# Machine-learning estimates for known or invented materials

We ran ML-r²SCAN on Mo with H in solid solution (400 K) and found that its GB segregation free energy is -0.9 eV.
We ran ML-r²SCAN+U on MnBe4O5(110) surface (space group Cmc2_1) (from the bulk band edges) and found that its VBM depth below vacuum is 5.1 eV.